Cu6Zr14Ba3N4O31 (R3m, #160) by ML-DFT-r2SCAN -> κL (avg., isotopically pure, 300 K, r2SCAN-BTE) 1.93 W/(m·K)
NpPdSrO6 (P-31c, #163), T/K = 300 by ML-DFT-r2SCAN -> κ_lat without phonon-isotope scattering 5.9 W/(m·K)
BeB4S7 (Cc, #9), T/K = 300 by ML-DFT-r2SCAN -> κ_lat without phonon-isotope scattering 35 W/(m·K)
Ga2SrSi2Te5Se3 (Cc, #9) by ML-DFT-r2SCAN -> κL (avg., isotopically pure, 300 K, r2SCAN-BTE) 0.39 W/(m·K)
Co6CdCaF16 (I422, #97), T/K = 300 by ML-r²SCAN+U -> κ_lat without phonon-isotope scattering 2.78 W/(m·K)
GaYSr2S5 (Cmc21, #36), T/K = 300 by ML-r²SCAN+rVV10 -> κ_lat without phonon-isotope scattering 2.50 W/(m·K)
Sr2Ca2Sb2O (I4/mmm), at 300 K by ML-DFT-r2SCAN -> κ_lat without phonon-isotope scattering 3.9 W/(m·K)
CuAl3Se3S2 (C2, #5) by ML-DFT-r2SCAN -> κL (avg., isotopically pure, 300 K, r2SCAN-BTE) 6.5 W/(m·K)
InZn6LiTeS9 (Amm2, #38), temperature: 300 by ML-r²SCAN+rVV10 -> κL (avg., isotopically pure, 300 K, r2SCAN-BTE) 5.6 W/(m·K)
BiCrTeO6 (P-31c), at 300 K by ML-DFT-r2SCAN -> κ_lat without phonon-isotope scattering 6.3 W/(m·K)
ZnCo2NiPd2O8 (P1), at 300 K by ML-DFT-r2SCAN -> κ_lat without phonon-isotope scattering 17.0 W/(m·K)
PbBO3 (Cm, #8) by ML-DFT-r2SCAN -> κL (avg., isotopically pure, 300 K, r2SCAN-BTE) 1.85 W/(m·K)
ordered Mg0.25Zn0.75O (Pmn21, #31), temperature: 300 by ML-r²SCAN+rVV10 -> κL (avg., isotopically pure, 300 K, r2SCAN-BTE) 29.1 W/(m·K)
lithium chromium oxide (R-3m, #166), T/K = 300 by ML-r²SCAN+U -> κ_lat without phonon-isotope scattering 16.5 W/(m·K)
yttrium oxyfluoride (R-3m, #166) by ML-DFT-r2SCAN -> κL (avg., isotopically pure, 300 K, r2SCAN-BTE) 7.5 W/(m·K)
Hg4Ni8O3F18 (P-1, #2), T/K = 300 by ML-r²SCAN+rVV10 -> κ_lat without phonon-isotope scattering 2.55 W/(m·K)